# Predictions of a model fitted to DFT

[ML-DFT (r2SCAN)] Al3 Ti3 Zr2 (Immm): formation energy = -0.3 eV per atom
[ML-r2SCAN+U] Ba2 O6 V1 W1 (Fm-3m): formation energy = -2.9 eV per atom
[ML-r2SCAN+U] Cr1 Cu4 Fe1 Ir2 O8 (P-3m1): formation energy = -1.1 eV per atom
[ML-r2SCAN+rVV10] I3 La4 S2 (P-3m1): formation energy = -2.0 eV per atom
[ML-DFT (r2SCAN)] Hf5 Sc3 (I4/mcm): formation energy = 0.1 eV per atom
[ML-DFT (r2SCAN)] Ca1 F6 Li4 (P1): formation energy = -3.4 eV per atom
[ML-r2SCAN+rVV10] C13H17NO4S (P2_1): formation energy = -0.3 eV per atom
[ML-DFT (r2SCAN)] Ga1 In1 La1 (P3m1): formation energy = -0.7 eV per atom
[ML-r2SCAN+rVV10] FrRb2BaB2Br11 (P-3): formation energy = -1.4 eV per atom
[ML-r2SCAN+U] Co4 Cu1 Ga2 Mn2 O48 P15 (Pc): formation energy = -2.3 eV per atom
[ML-DFT (r2SCAN)] Ca3 O4 Zn1 (Cm): formation energy = -2.7 eV per atom
[ML-DFT (r2SCAN)] Co1 O18 Ru1 Sc1 Tm2 W3 (P2_1): formation energy = -2.5 eV per atom